Estimates, from a fitted model

# ML-estimated optical dielectric constant; ML-estimated characteristic Debye temperature [K]; ML-estimated volume per atom [Å³/atom]; ML-estimated highest optical phonon frequency [cm-1]; ML-estimated formation enthalpy [eV/atom]
Cu0.25O0.75 | 6.4, 329, 11.78, 924, -0.17
ScBr3 [R-3] | 3.81, 167, 30.3, 282, -2.0
PF3 | 1.89, 160, 17.53, 908, -2.4
ErHg3I9 (erbium mercury iodide) | 5.1, 94.1, 41.3, 193, -0.67
GeC | 7.3, 741, 11.92, 772, 0.12
Sn(Bi3S5)4 | 12.4, 195, 25.0, 313, -0.34
MnSc0.08Sb1.92Te4 | 28.5, 166, 30.3, 176, -0.27
Zn2AgBr5 (zinc silver bromide) | 3.40, 134, 29.3, 224, -1.0
TlGa2I3Br2 | 4.73, 113, 36.6, 261, -0.76
TbP2 | 13.2, 361, 20.0, 409, -1.2
ScSe2F15 | 1.94, 188, 15.12, 858, -2.2
Li2La2Cd2GeO8 | 3.98, 385, 12.96, 697, -2.5
LiBr0.05I0.95 | 3.71, 198, 27.0, 160, -1.4
BaFe2B2O7 | 3.75, 409, 12.00, 1302, -2.4
TeBr2 | 6.3, 125, 33.8, 221, -0.32
Al2In2GaAs5 (aluminum indium gallium arsenide) | 9.8, 300, 24.5, 374, -0.44
K3Li2SnAs3 (potassium lithium tin arsenide) | 7.1, 249, 26.4, 360, -0.64
FeS3 (iron sulfide) | 12.0, 491, 16.16, 501, -0.44
Zn2Ge (zinc germanide) | 17.8, 321, 17.98, 188, -0.04
Ba2B5BrO9 | 2.82, 379, 13.35, 1570, -2.9
LaGa2CoPO4 | 5.8, 408, 13.39, 696, -2.2
BaSrGeO4 [P63mc] | 3.32, 359, 15.96, 802, -2.9
Gd2Os2O7 (gadolinium osmium oxide) | 7.2, 414, 12.34, 687, -2.4
LuSeIS3 | 5.7, 160, 27.7, 439, -0.9